These calculated values have been blurred a little, so none is exact.

For a NiTa gate on Al2O3 (remark: a learned potential made the glass), approximate r²SCAN gives the unrelaxed work of separation as about 2.2 J/m².
For the TiS2/single-layer HfS2 contact, we find the approximate r2SCAN+rVV10 unrelaxed work of separation to be about 0.31 J/m².
If you need the unrelaxed work of separation for monolayer PdS2 on Al(111) (remark: the sheet didn't stay whole), approximate r2SCAN+rVV10 gives about 2.11 J/m².
For reference, the approximate r2SCAN+rVV10 unrelaxed work of separation for the Ti2CCl2/single-layer ZrNCl contact is about 0.28 J/m².
We consider the TiSe2/single-layer α-In2Se3 (octahedral In down) contact, for which the approximate r2SCAN+rVV10 unrelaxed work of separation is 0.77 J/m².
System: a crystalline V3Ta gate on Al2O3, with 7 interfacial O atoms per nm² (remark: a learned potential made the glass); functional: approximate r²SCAN; unrelaxed work of separation: about 2.8 J/m².
In this work, the unrelaxed work of separation for a crystalline Ti gate on HfO2, with 2 interfacial O atoms per nm² (remark: a learned potential made the glass) at the approximate r²SCAN level is about 4.64 J/m².
For a system consisting of the VS2/single-layer MoSSe (S side down) contact, the approximate r2SCAN+rVV10 unrelaxed work of separation is about 0.22 J/m².
